Crystal & Symmetry & Functional & Remark & Result \\
\hline
Co₉Cr₂MnC₃ & P3̄m1 & ML-r2SCAN & - & predicted band gap E$_g$ 0.00 eV \\
amorphous Sc oxide & - & ML-r²SCAN+rVV10 & a learned potential made the glass & formation energy -3.76 eV/atom \\
Ba$_4$ONF$_2$ & No. 10 & ML-r2SCAN & - & formation energy per atom -2.46 eV/atom \\
amorphous SiO$_2$-Al$_2$O$_3$-B$_2$O$_3$ (molar ratio 81.7:13:5.3) & - & ML-r2SCAN & a learned potential made the glass & low-frequency dielectric constant 4.29 \\